Machine-learning estimates, not calculations

formula	symmetry	system	method	remark	result
cubic Sc2O3	Ia-3	bromine replacing oxygen complexed with niobium replacing scandium	ML-HSE06	shallow levels aren't counted	(0/−) thermodynamic transition level above the valence band edge 4.97 eV
ferroelectric orthorhombic HfO2	-	tin replacing hafnium complexed with the hafnium vacancy	ML-HSE06	shallow levels aren't counted	(−/2−) thermodynamic transition level above the valence band edge 1.84 eV